## Fe (110) in contact with TiO2-terminated SrTiO3 (001) (cubic perovskite type)
ML-r2SCAN+rVV10 with HSE06 band edges results
n-type barrier height: 0.23 eV

## Pt (001) in contact with SnO (001) (litharge type)
ML-r2SCAN+rVV10 with HSE06 band edges results
n-type barrier height: 0.04 eV